Estimates from a network trained on simulations for known or invented materials

When a magnesium atom occupying a gallium lattice site in AgCd$_2$GaS$_4$ (Pmn2$_1$, #31) is calculated with ML-HSE06 (remark: further charges may be stable), the transition level above valence band (0/-1) is 0.21 eV.
When P vacancy in NaMgP (P63mc) is calculated with ML-HSE06 (remark: further charges may be stable), the transition level above valence band (0/-1) is 2.24 eV.
We ran ML-HSE06 on Mn on Sb's site in Ba2YSbO6 (Fm-3m) (remark: further charges may be stable) and found that its transition level above valence band (0/-1) is 0.58 eV.
When a gallium atom occupying a titanium lattice site in barium hexafluorotitanate (R$\bar{3}$m, #166) is calculated with ML-r2SCAN with HSE06 band edges (remark: further charges may be stable), the transition level above valence band (0/-1) is 2.53 eV.
We ran ML-r2SCAN with HSE06 band edges on Ge on P's site in Ge2P2S6 (P21/c) (remark: further charges may be stable) and found that its transition level above valence band (0/-1) is 0.73 eV.
We ran ML-DD-RSH-CAM on Zr on Y's site in YF3 (Pnma) (remark: further charges may be stable) and found that its transition level above valence band (0/-1) is 9.34 eV.
When C on As's site in Ga4As3P (P-43m) is calculated with ML-r2SCAN with HSE06 band edges (remark: further charges may be stable), the transition level above valence band (0/-1) is 0.03 eV.
When Li on Ca's site in CaZnSi2O6 (C2/c) is calculated with ML-r2SCAN with HSE06 band edges (remark: further charges may be stable), the transition level above valence band (0/-1) is 1.44 eV.
When a samarium atom occupying an actinium lattice site in AcAsSe (Pnma, #62) is calculated with ML-HSE06 (remark: further charges may be stable; 4f levels left out), the transition level above valence band (0/-1) is 1.07 eV.
We ran ML-DD-RSH-CAM on a lithium atom occupying a cadmium lattice site in Cu$_2$CdGeO$_4$ (Pmn2$_1$, #31) (remark: further charges may be stable) and found that its transition level above valence band (0/-1) is 0.91 eV.
When a lithium atom occupying a zinc lattice site in AgZn$_2$InSe$_4$ (I$\bar{4}$2m, #121) is calculated with ML-r2SCAN with HSE06 band edges (remark: further charges may be stable), the transition level above valence band (0/-1) is 0.06 eV.
When Sn on Sb's site in DyPtSb (F-43m) is calculated with ML-r2SCAN with HSE06 band edges (remark: further charges may be stable; 4f levels left out), the transition level above valence band (0/-1) is 0.01 eV.